A fitted model's guesses for known or invented materials

amorphous Se₆₈S₁₇In₁₅
functional: ML-r²SCAN with HSE06's shift
remark: a learned potential made the glass; this method failed a lab check
estimated Tauc gap: 1.36 eV

Fd-3m MgAl2O4(110) on Fm-3m HoN(100)
functional: ML-r²SCAN+rVV10
remark: this method failed a lab check
work of separation: 1.49 J/m²

AlGaN (Al fraction 0.6875)–MgZnO (Mg fraction 0.125) heterointerface on a (101̄0) AlN substrate
functional: ML-HSE06+SOC
remark: this method failed a lab check
hole barrier from the first layer into the second: -0.58 eV

orthorhombic Ti₂Ta₃B₆ (Cmmm, orthorhombic)
functional: ML-r²SCAN
plasma frequency: 4.06 eV

Fe6VO4(AsO4)5 (Imm2)
functional: ML-r²SCAN
shear modulus: 50 GPa

tetragonal Ag₂AlBSe₄ (I4̄, tetragonal), (102) surface plane
functional: ML-r²SCAN+rVV10
surface energy: 0.49 J/m2

monoclinic ordered Mg₀.₅Zn₀.₅BeO₂ (Pc, monoclinic)
functional: ML-r²SCAN
remark: without LO-TO splitting
top optical phonon: 793 cm-1

amorphous Al₅₀H₄₇Mo₃ (1.900 g/cm3)
functional: ML-r²SCAN+rVV10
remark: a learned potential made the glass
Young's modulus: 74 GPa

Cr(110) on a WB(110) (α-MoB type) substrate
functional: ML-r²SCAN+rVV10
remark: this method failed a lab check
work of separation: 4.32 J/m²

Zr₅Pb₃/InGaP₂(110) Schottky contact
functional: ML-r²SCAN
interface energy: -0.76 J/m²

amorphous Zr89Sc11 oxide
functional: ML-r²SCAN
remark: a learned potential made the glass
static dielectric constant: 23.9

amorphous Zn62Fe28Si10 oxide
functional: ML-r²SCAN
remark: a learned potential made the glass
static dielectric constant: 12.2

cubic Tl₂Ge₂Se₃ (P2₁3, cubic)
functional: ML-r²SCAN, quasi-harmonic to first order
mean linear thermal expansion at 300 K by r2SCAN: 25.2 10⁻⁶/K

crystalline Ta3Pt on amorphous ZrO2
functional: ML-r²SCAN
remark: a learned potential made the glass
unrelaxed work of separation: 3.86 J/m²

Tl(0001) on a N-ended MoN(112̄0) (δ-MoN type) substrate
functional: ML-r²SCAN+rVV10
remark: this method failed a lab check
work of separation: 0.73 J/m²

rhombohedral InBSe₂ (R3̄m, rhombohedral)
functional: ML-r²SCAN
mean electron mass: 0.49 m_e

monoclinic C₇H₃CdNO₄ (P2₁/c, monoclinic)
functional: ML-r²SCAN, averaged at 300 K, over all directions
mean hole mass: 7.8 mₑ

Ir₃Cu electrode on a-Al₂O₃
functional: ML-r²SCAN
remark: a learned potential made the glass; this method failed a lab check
effective work function: 4.73 eV

Fm-3m Ni(111) on I4/mmm RbAgO(110), fit 2
functional: ML-r²SCAN+rVV10
remark: this method failed a lab check
work of separation: 0.88 J/m²

monolayer ZrSe2 on Ti(10-10)
functional: ML-r²SCAN+rVV10
unrelaxed work of separation: 2.88 J/m²

Gd2Hf2O7 (Fd-3m)
functional: ML-r²SCAN
energy of formation: -3.80 eV/atom

amorphous Nb₂O₅-TiO₂-HfO₂-ZrO₂ (27.4 mol% TiO₂, 24.7 mol% HfO₂ and 11 mol% ZrO₂, balance Nb₂O₅)
functional: ML-r²SCAN
remark: a learned potential made the glass
static dielectric constant: 23.3

orthorhombic BaZnCl₄ (Pnna, orthorhombic)
functional: ML-r²SCAN+rVV10
mean lattice thermal conductivity with one isotope of each element at 300 K by the Boltzmann equation in r2SCAN: 0.66 W/(m K)

amorphous HfO₂-La₂O₃-BaO (23.3 mol% BaO and 16.3 mol% La₂O₃, balance HfO₂)
functional: ML-r²SCAN+rVV10
remark: a learned potential made the glass
Young's modulus: 87 GPa